Estimates from a network trained on simulations for materials that may not exist:

According to ML-DFT-HSE06, Nb replacing Ti (NbTi) in Ti2Fe3As2 (No. 160) (remark: further charges may be stable) has a transition level above valence band (+1/0) of 1.25 eV. At the ML-r²SCAN with HSE06 band edges level, Zn replacing Mg (ZnMg) in rock-salt magnesium monoxide (remark: further charges may be stable) shows a transition level above valence band (+1/0) of 0.77 eV. According to ML-r²SCAN+rVV10 with HSE06 band edges, vanadium replacing Cd in ordered CdTe0.5S0.5 (No. 115) (remark: further charges may be stable) has a transition level above valence band (+1/0) of 0.98 eV. According to ML-DFT-HSE06, Er on Pb's site in PbO (P4/nmm) (remark: further charges may be stable; 4f levels left out) has a transition level above valence band (+1/0) of 1.91 eV.